Estimated by a model fitted to DFT

We ran estimated r2SCAN+rVV10 on Pm-3m TbZn(100) on P63/mmc Ti3Al(10-10) and found that its work of separation is 3.17 J/m².